crystal; functional; areal energy density of the interface [J/m2]
ErAu2 deposited on CdZnTe2(110); ML-DFT (r2SCAN); 0.20
NbB2 deposited on CdSe(0001); ML-DFT (r2SCAN); 0.79
Ti2Pd deposited on β-Ga2O3(010); ML-DFT (r2SCAN); -1.64
NbGe2 deposited on O-terminated diamond(001); ML-DFT (r2SCAN); -1.77
Sc2Sb deposited on diamond(001); ML-DFT (r2SCAN); 2.84
TiGa3 on AlGaN2(000-1); ML-DFT (r2SCAN); 0.66
Pt deposited on H-terminated diamond(111); ML-DFT (r2SCAN); 0.70
Ru on H-terminated diamond(001); ML-DFT (r2SCAN); 3.36
Pt deposited on ZnO(10-10); ML-DFT (r2SCAN); 1.60
PdCu on H-terminated diamond(001); ML-DFT (r2SCAN); 1.60
C49-TiSi2 deposited on β-Ga2O3(100); ML-DFT (r2SCAN); -1.55
VSn2 on 6H-SiC(0001); ML-DFT (r2SCAN); 1.60
Mg2Cu on Ge(110); ML-DFT (r2SCAN); 0.46
TaGe2 on Ge(001); ML-DFT (r2SCAN); 1.26
V3Si on ZnO(10-10); ML-DFT (r2SCAN); 0.60
Ta deposited on CdSe(000-1); ML-DFT (r2SCAN); 0.08
V3Rh on Si(111), with segregated P; ML-DFT (r2SCAN); 0.01
Zr2Ga deposited on InGaAs2(001); ML-DFT (r2SCAN); -0.34
WN deposited on Ga2AsSb(001); ML-DFT (r2SCAN); -1.02
RhSn2 deposited on Ga2AsP(110); ML-DFT (r2SCAN); 0.90
MgIn deposited on In2AsP(001); ML-DFT (r2SCAN); 0.17
Sc3FeC4 deposited on β-Ga2O3(100); ML-DFT (r2SCAN); -3.56
ZrIr3 deposited on H-terminated diamond(111); ML-DFT (r2SCAN); 1.22
LaSi on AlN(10-10); ML-DFT (r2SCAN); 1.62
Cu deposited on α-Ga2O3(11-20); ML-DFT (r2SCAN); 1.86
CaPb3 deposited on 3C-SiC(001); ML-DFT (r2SCAN); 1.71
ScSi on F-terminated diamond(110); ML-DFT (r2SCAN); -4.55
TaB on Si(111), with segregated Zn; ML-DFT (r2SCAN); 1.76
Ti3Rh5 deposited on GaP(001); ML-DFT (r2SCAN); 0.67
V3Si deposited on 3C-SiC(001); ML-DFT (r2SCAN); 2.16
ScNi deposited on Si(111), with O segregated at the interface; ML-DFT (r2SCAN); -1.89
V on InGaAs2(001); ML-DFT (r2SCAN); 0.11